Calculated results with some random noise added

Calculations on substitutional nitrogen on the oxygen sublattice next to a vacancy on the oxygen site in α-Al2O3 (R-3c) with approximate HSE06 yield a complex binding energy, N_O(-1) + v_O(+2) → N_O–v_O(+1) of 1.55 eV.